Estimates, from a fitted model

Columns: ML-estimated incompressibility [GPa]; ML-estimated thermal conductivity [W/(m K)]; ML-estimated volume per atom [Å³]; ML-estimated formation enthalpy per atom [eV/atom]; ML-estimated Young modulus [GPa]
YAgS2 [Pnma]: 61 1.2 23 -1.6 60
Ho3TeO: 89 8 22 -1.9 119
RbCoAu4O6F3: 46.2 2.1 15.6 -0.8 55
KSrAg: 14.1 31 42 -0.11 15.6
Sc0.68Hf0.32F3.4: 76 4.5 14.5 -4.1 122
CeRuO4: 179 5.2 12.3 -2.4 184
C6Se: 31.3 26 12.8 0.31 63
Li0.45Mg0.55: 24.6 72 22 -0.06 30.2
Sc0.4Y0.6N: 189 9 13.1 -2.0 334
Ga4N: 77 14 16.8 -0.11 119
SmAlSb [I41md]: 65 11 25 -0.8 94
AsMo2: 209 13 15.3 -0.18 218
Zn(BrO3)2: 20.8 1.7 14.8 -0.36 37.6
In0.44Al1.56Te3: 26.6 1.0 33 -0.62 36.7
Yb(RuSb3)4: 100 2.0 23 -0.33 128
LiH2: 18.1 7.7 8.0 -0.28 51
Si2Ru2O7 [Fd-3m]: 254 10 9.4 -2.1 319
Al12S: 75 47 17.4 -0.18 101
Nd3Ta3CuO13: 152 2.3 12.8 -3.2 178
CrNiH2O5: 56 3.1 10.3 -1.4 80
NH4V4O6Br: 78 3.8 10.7 -1.8 105
K4TeO5: 53 1.8 16.9 -1.7 65
Ni(SbS2)2: 33.5 1.5 22 -0.37 41.3
Ba2Sr3Mg3Re3H37: 33.9 2.1 10.5 -0.31 60
Hf3B2: 174 27 14.7 -0.66 268
Mg1.98Li0.02Ge0.85Sn0.15: 52 3.8 22 -0.35 95
As4H4NClO6 [P6/mmm]: 25.6 1.6 13.1 -1.0 36.4
Mn50N2: 135 5.5 12.1 -0.08 195
YI2.97F0.03: 13.5 0.9 42 -1.6 20.1
Mn1.8Ge0.2In2O7: 224 3.9 10.7 -1.9 229
MnC3PO3: 37.6 4.8 15.6 -1.0 39.5
Sc3Ir3Pt: 189 15 17.0 -0.9 174